About these data: all values are estimated by a machine-learned model of the named method and are neither calculated nor measured. Some random noise has been added.

Modelling a pair made of a Te substitutional on O and a Zn substitutional on Ti in anatase TiO2 with ML-HSE06, one finds that the binding energy Eb for neutral pair from neutral constituents (positive if bound) is about 2.8 eV.
We report the ML-HSE06 complex binding energy (energy released on pairing) for neutral pair from neutral constituents for N on As's site next to S on As's site in zinc-blende AlAs (F-43m) as about 0.6 eV.
For a vacancy of Te next to Sb on Te's site in ZnTe (F-43m), the complex binding energy for neutral defects (positive = bound) expected from ML-HSE06 is 1.88 eV.
Within ML-HSE06, the binding energy E<sub>b</sub> (neutral defects, energy cost of separating the pair) for the complex formed by an interstitial Cl atom and an interstitial Sc atom in wurtzite BeO (P6<sub>3</sub>mc) comes to 5.70 eV.
The ML-HSE06 data give the pairing energy for neutral pair from neutral constituents (energy cost of separating the pair) for a Mn-for-W substitution paired with an As-for-S substitution in tungstenite (tungsten(IV) sulfide) (No. 194) as about 1.02 eV.
For the sulfur-copper pair (S_O–Cu_i) in monoclinic O2Zr, we find the ML-HSE06 binding energy (positive if they attract) (between neutral defects) to be 0.5 eV.
